orthorhombic MgB6As (Pnma, No. 62); ML-r2SCAN+D4; shear elastic modulus 126 GPa